{"formula": "amorphous indium tungsten germanium silicon oxide (W/(In+W+Ge+Si) = 0.17, Ge/(In+W+Ge+Si) = 0.12, Si/(In+W+Ge+Si) = 0.06)", "xc": "ML-r²SCAN+rVV10", "remark": "a learned potential made the glass", "modulus of elasticity [GPa]": 86}
{"formula": "amorphous S-Se-Ga (23 at.% Se and 6 at.% Ga, balance S)", "xc": "ML-r²SCAN+rVV10", "remark": "a learned potential made the glass", "modulus of elasticity [GPa]": 11.5}
{"formula": "amorphous silicon magnesium aluminum oxide (Mg/(Si+Mg+Al) = 0.3, Al/(Si+Mg+Al) = 0.08)", "xc": "ML-r²SCAN+rVV10", "remark": "a learned potential made the glass", "modulus of elasticity [GPa]": 84}
{"formula": "amorphous Zn38La36W26 oxide", "xc": "ML-r²SCAN+rVV10", "remark": "a learned potential made the glass", "modulus of elasticity [GPa]": 68}
{"formula": "amorphous C:H (48 at.% H, ρ = 3.318 g/cm³)", "xc": "ML-r²SCAN+rVV10", "remark": "a learned potential made the glass", "modulus of elasticity [GPa]": 627}
{"formula": "amorphous boron lanthanum aluminum oxide (B0.51La0.31Al0.18O1.5)", "xc": "ML-r²SCAN+rVV10", "remark": "a learned potential made the glass", "modulus of elasticity [GPa]": 71}
{"formula": "amorphous SiMgYAlON (23.9 at.% Si, 9.6 at.% Mg, 5.2 at.% Y, 4.8 at.% Al, 24.9 at.% O and 31.7 at.% N)", "xc": "ML-r²SCAN+rVV10", "remark": "a learned potential made the glass", "modulus of elasticity [GPa]": 159}
{"formula": "amorphous Ga31Al30Te39", "xc": "ML-r²SCAN+rVV10", "remark": "a learned potential made the glass", "modulus of elasticity [GPa]": 48.8}
{"formula": "amorphous Ge17Se60Te23", "xc": "ML-r²SCAN+rVV10", "remark": "a learned potential made the glass", "modulus of elasticity [GPa]": 14.9}
{"formula": "amorphous yttrium magnesium boron oxide (Mg/(Y+Mg+B) = 0.3, B/(Y+Mg+B) = 0.17)", "xc": "ML-r²SCAN+rVV10", "remark": "a learned potential made the glass", "modulus of elasticity [GPa]": 109}
{"formula": "amorphous S-Se-Sb-Ge (29 at.% Se, 24 at.% Sb and 13 at.% Ge, balance S)", "xc": "ML-r²SCAN+rVV10", "remark": "a learned potential made the glass", "modulus of elasticity [GPa]": 17.7}
{"formula": "amorphous hafnium aluminum niobium oxide (Al/(Hf+Al+Nb) = 0.25, Nb/(Hf+Al+Nb) = 0.17)", "xc": "ML-r²SCAN+rVV10", "remark": "a learned potential made the glass", "modulus of elasticity [GPa]": 140}